| Compound | Symmetry | Method | Reflectance (650 nm) [%] |
|---|---|---|---|
| Pt6Ni3Hf2Y | I4/mmm | ML-DFT (r2SCAN) | 54 |
| Y4RhZr | I-42m | ML-DFT (r2SCAN) | 55 |
| AuPd15Ni3Ti2 | P-1 | ML-DFT (r2SCAN) | 67 |
| Fe3Pd4Nb | P4/mmm | ML-DFT (r2SCAN) | 63 |
| Zn4SrBa3 | P4/mmm | ML-DFT (r2SCAN) | 58 |
| Sc3HgO | P63/m | ML-DFT (r2SCAN) | 48 |
| AlGaSc | P-6m2 | ML-DFT (r2SCAN) | 53 |
| Fe4AuPt3Y2 | P-4m2 | ML-DFT (r2SCAN) | 59 |